Approximate values from a learned model for possibly hypothetical materials (not first-principles results)

Calculations on CsLiAu2Cl4 in I222 with ML-r²SCAN+rVV10 yield an electron effective mass of 0.77 mₑ.
Calculations on Pa9LiO20 in P-1 with ML-r2SCAN meta-GGA yield an estimated band gap Eg of 0.00 eV.
With ML-r2SCAN meta-GGA, we obtain for Al8GaCu3O15 in P1 a hole eff. mass of 5.7 mₑ.
Calculations on Ni3Sb on Si(111), with interfacial W with ML-r²SCAN with HSE06 band edges (remark: this method failed a lab check) yield an n-type Schottky barrier height of 0.52 eV.
Calculations on BiOI in bilayer form with ML-r²SCAN+rVV10 (remark: this method failed a lab check) yield a work of separation of 0.270 J/m^2.
With ML-DD-RSH-CAM, we obtain for Br_Se in Zr2SeS3 in C2/m (remark: further charges may be stable) a (0/+) charge transition level above the VBM of 1.46 eV.
With ML-r²SCAN+rVV10, we obtain for amorphous Ti78N22 oxide (remark: a learned potential made the glass) a Young's modulus of elasticity of 101 GPa.
Calculations on amorphous Zn76Ge11Al8Cr5 oxide with ML-r2SCAN meta-GGA (remark: a learned potential made the glass) yield a static relative permittivity of 11.9.
Calculations on BiInNb9PO28 in Cc with ML-r²SCAN+rVV10 yield an isotope-pure κph at T = 300 K, averaged over directions (BTE, r2SCAN) of 1.63 W/(m K).
With ML-r2SCAN meta-GGA, we obtain for crystalline TiZr on amorphous HfO2 with 4.5 O/nm² between them (remark: a learned potential made the glass) an unrelaxed work of adhesion of 3.76 J/m^2.
Calculations on Ga2Fe in Pmmm with ML-r2SCAN meta-GGA yield a formation energy of -0.07 eV per atom.
With ML-r2SCAN meta-GGA, we obtain for Tm and Ir on each other's sites in Tm5Al12Ir3W in P4/ncc (charge: 0) a total energy change on exchanging the positions of two nearby atoms of 3.30 eV.
Calculations on NiMg2SO6 in R3 with ML-r²SCAN+U+rVV10 (remark: without LO-TO splitting) yield a highest Γ-point phonon frequency of 857 cm⁻¹.
Calculations on Va_Zr^{0} in Sn5CuPd4Zr5 in Imm2 (Zr-rich regime) with ML-r2SCAN meta-GGA yield an E_form of 1.82 eV.
With ML-r²SCAN+rVV10, we obtain for Y5BSe4 in I4/m a G-modulus of 54 GPa.
With ML-HSE06 hybrid DFT, we obtain for KCdO3C3N3 in Pnma a clamped-ion dielectric permittivity ε(∞) of 2.48.
With ML-r²SCAN+rVV10, we obtain for glassy Sn–As–Sb–Te (6 at.% Sn, 4 at.% As, 85 at.% Sb and 5 at.% Te) (remark: a learned potential made the glass) a Young's modulus of elasticity of 31.9 GPa.
With ML-HSE06 hybrid DFT, we obtain for Li_Mg in Mg2CaAs2 in P-3m1 (remark: further charges may be stable) a (-/0) charge transition level above the VBM of 0.02 eV.
With ML-r2SCAN meta-GGA, we obtain for Fe8PdCr7Te8O48 in R-3c a G-modulus of 93 GPa.
With an ML model of a dielectric-dependent hybrid + spin-orbit coupling, we obtain for SrSnO3/Ca0.5Pb0.5ZrO3 on BaZrO3(001) (remark: this method failed a lab check) an Ev(SrSnO3) - Ev(Ca0.5Pb0.5ZrO3) of -1.31 eV.
Calculations on Sr0.8Nd0.2O1.1/4H-SiC with ML-r²SCAN with hybrid band edges (remark: a learned potential made the glass; this method failed a lab check; 4f levels left out) yield an Ec(Sr0.8Nd0.2O1.1) - Ec(4H-SiC) of -0.67 eV.
With ML-r²SCAN with HSE06 band edges, we obtain for Sr_Ag in AlZn2AgS4 in I-42m (remark: further charges may be stable) a (0/+) charge transition level above the VBM of 3.09 eV.
Calculations on amorphous Sc22Sn8Te23Se47 with ML-r²SCAN+rVV10 (remark: a learned potential made the glass) yield a Young's modulus of elasticity of 30.3 GPa.
With ML-r²SCAN+U, we obtain for CdMg2Tl3F9 in P-3m1 a formation energy of -2.83 eV per atom.